{"formula": "PdSi/O-terminated diamond (100) interface", "xc": "ML-r2SCAN with HSE06 band edges", "remark": "this method failed a lab check", "electron barrier height [eV]": 2.96}
{"formula": "Pt5Ga3/H-terminated diamond (110) interface", "xc": "ML-r2SCAN with HSE06 band edges", "remark": "this method failed a lab check", "electron barrier height [eV]": 4.91}
{"formula": "PdSn/ZnO (10-10) interface", "xc": "ML-r2SCAN with HSE06 band edges", "remark": "this method failed a lab check", "electron barrier height [eV]": 0.07}
{"formula": "Cr3Ge/H-terminated diamond (110) interface", "xc": "ML-r2SCAN with HSE06 band edges", "remark": "this method failed a lab check", "electron barrier height [eV]": 4.91}
{"formula": "ZrC/3C-SiC (100) interface", "xc": "ML-r2SCAN with HSE06 band edges", "remark": "this method failed a lab check", "electron barrier height [eV]": 0.26}
{"formula": "CuAl2/β-Ga2O3 (100) interface", "xc": "ML-r2SCAN with HSE06 band edges", "remark": "this method failed a lab check", "electron barrier height [eV]": -0.04}
{"formula": "Ca2N on AlN(0001)", "xc": "ML-r2SCAN with HSE06 band edges", "remark": "this method failed a lab check", "electron barrier height [eV]": 2.14}
{"formula": "Ti2Ga3/α-Ga2O3 (0001) interface", "xc": "ML-r2SCAN with HSE06 band edges", "remark": "this method failed a lab check", "electron barrier height [eV]": 0.26}
{"formula": "PdSi/GaN (0001) interface", "xc": "ML-r2SCAN with HSE06 band edges", "remark": "this method failed a lab check", "electron barrier height [eV]": 0.99}
{"formula": "LaPd3/BP (001) interface", "xc": "ML-r2SCAN with HSE06 band edges", "remark": "this method failed a lab check", "electron barrier height [eV]": 1.20}
{"formula": "V3Pt/Si (100) interface, with segregated Al", "xc": "ML-r2SCAN with HSE06 band edges", "remark": "this method failed a lab check", "electron barrier height [eV]": 0.54}
{"formula": "TaIr/AlN (0001) interface", "xc": "ML-r2SCAN with HSE06 band edges", "remark": "this method failed a lab check", "electron barrier height [eV]": 2.88}